Estimates for ideal, clean interfaces

{"formula": "cubic GaAs(111)A on rhombohedral La2GeI2(0001)", "xc": "ML-estimated r²SCAN+rVV10", "separation work [J/m2]": 0.24}
{"formula": "orthorhombic Cr3C(010) on rhombohedral Ga2O3(10-11)", "xc": "ML-estimated r²SCAN+rVV10", "remark": "this method failed a lab check: work of separation", "separation work [J/m2]": 3.79}
{"formula": "hexagonal NiSb(0001) on rhombohedral AlF3(10-14)", "xc": "ML-estimated r²SCAN+rVV10", "remark": "this method failed a lab check: work of separation", "separation work [J/m2]": 0.8}
{"formula": "C2/m CuAl(11-2) on Fm-3m Co(100)", "xc": "ML-estimated r²SCAN+rVV10", "separation work [J/m2]": 3.71}